- Ca(SeH)I [P63mc]: ML-r2SCAN+rVV10 predicted E_g 3.9 eV
- AlO₂ [P4₂/mnm, #136]: ML-r2SCANh predicted E_g 3.8 eV
- Fr₄SrCa₂H₁₀ [I4/mmm, #139]: ML-hybrid DFT (HSE06) ε_∞ 3.2
- SrVO₃ on top of SiGe(110): ML-r2SCAN with HSE06 band edges (remark: this method failed a lab check) Schottky barrier to the conduction band 0.7 eV
- NaLa4Al2In3O14 [R3m], at 300 K: ML-DFT (r2SCAN) κ_L (isotopically pure) 2.2 W/(m·K)
- ordered Cd₀.₅Zn₀.₅SnAs₂ [I-4, #82], Sn-site vacancy (V_{Sn}): ML-hybrid DFT (HSE06) (remark: further charges may be stable) charge-state transition level (+/0) referenced to the VBM 0.2 eV
- Cu(Ba) alloy at 750 K: ML-DFT (r2SCAN) Gibbs energy of GB segregation -2.3 eV
- Th₃Ti₉Nb₃InN₁₃ [Cmmm, #65]: ML-r2SCAN, quasi-harmonic to first order r2SCAN-calculated average linear thermal expansivity at T = 300 K 7 10⁻⁶/K